Formula	Functional	Remark	Result
GaPSb (Sb fraction 0.75)/InAlSb (In fraction 0.0625) heterostructure, coherently strained to (001)-oriented In₀.₆₈₇₅Al₀.₃₁₂₅As	ML-HSE06 + SOC	this method failed a lab check	Ev(GaP₀.₂₅Sb₀.₇₅) - Ev(In₀.₀₆₂₅Al₀.₉₃₇₅Sb) 0.11 eV
InAsP (P fraction 0.6875)/In₀.₅Ga₀.₅As₀.₈₇₅Sb₀.₁₂₅ heterostructure, coherently strained to (001)-oriented InP	ML-HSE06 + SOC	this method failed a lab check	Ev(InAs₀.₃₁₂₅P₀.₆₈₇₅) - Ev(In₀.₅Ga₀.₅As₀.₈₇₅Sb₀.₁₂₅) -0.40 eV